In place of calculations or measurements, all entries below give a machine-learned model's estimate of what the named method would yield. Some random noise has been added.

Note on the Ba(110)/N-terminated Ti3AlN(001) junction incorporating 2.12 ML of B (remark: not checked against measurements): relaxed adhesion energy (work per area to split the interface, minimized over which surface keeps the impurity) with ML-r²SCAN is 2.3 J m⁻².
The ML-r²SCAN+rVV10 result for the work of adhesion (energy per area to part the interface into relaxed surfaces, leaving the impurity where the energy is lower) of Ag(001)/baddeleyite-type ZrO2(-111) with 5.6 Mg atoms per square nanometre between film and substrate (remark: this method failed a lab check: a work of adhesion's change between two substrates) is about 1.1 J m⁻².
For Au(001)/rutile-type GeO2(100) with 5.3 F atoms per square nanometre between film and substrate (remark: not checked against measurements), we find the ML-r²SCAN work of adhesion (energy per area to part the interface into relaxed surfaces, leaving the impurity where the energy is lower) to be 1.03 J m⁻².
Applied to In(101) on MoB2(10-14) with N at an areal density of 13.9 nm^-2 trapped beneath the film (remark: not checked against measurements), ML-r²SCAN gives the relaxed work of adhesion as 1.1 J m⁻².
When the Cd(0001)/B-terminated ZrB2(0001) boundary decorated with F at a coverage of 0.23 ML (remark: not checked against measurements) is treated with ML-r²SCAN, the work of separation after relaxation is about 1.1 J m⁻².
Note that the ML-r²SCAN+rVV10 work of separation (relaxed separated slabs minus the joined interface, per unit area, with the impurity on its preferred side) for an overlayer of AgMg(110) on Mg-terminated MgB2(0001) with H at a coverage of 1 ML at the buried interface (remark: this method has passed no lab check, and failed one on pairs that react) is 1.1 J m⁻².
This section concerns the Pt(111)/WO3(010) junction incorporating 13.5 atoms of Cl per square nanometre (remark: not checked against measurements), whose film-substrate work of separation (including relaxation, with the impurity remaining on the surface where it is more stable) in ML-r²SCAN is 0.3 J m⁻².
For a layer of Sb(0001) on a substrate of C-terminated W2C(110) with 2.5 atoms of P per square nanometre sandwiched between them (remark: not checked against measurements), the ML-r²SCAN work of separation (relaxed, with the impurity staying on whichever surface gives the lower energy) is 0.5 J m⁻².
For an interface holding N at 2.0 atoms per nm² between Cr(110) and baddeleyite-type ZrO2(111) (remark: not checked against measurements), we find the ML-r²SCAN relaxed work of separation (cost per unit area of detaching the film, with the impurity on the more favourable face) to be 1.5 J m⁻².
If ML-r²SCAN is used for Ta3N5(011) covered first with 8.9 atoms of Cl per square nanometre and then with Cu(111) (remark: not checked against measurements), the resulting relaxed interfacial work of separation is 0.1 J m⁻².
For the relaxed work of separation (cost per unit area of detaching the film, with the impurity on the more favourable face) of IrO2(100) coated with Rh(001), with C at a dose of 4.7e14 cm^-2 at the boundary (remark: not checked against measurements), ML-r²SCAN yields 1.7 J m⁻².
ML-r²SCAN+rVV10 predicts the relaxed separation work for Pt(001) on RuO2(110) with B at a coverage of 0.38 ML between them (remark: this method has passed no lab check, and failed one on pairs that react) to be 2.2 J m⁻².
